Estimates for ideal, clean interfaces

Calculations on the rhombohedral GeSb2Te4(0001)/monoclinic PbTi3O7(001) interface with ML-estimated r2SCAN+rVV10 yield an ideal work of separation (W_sep) of 0.3 J/m².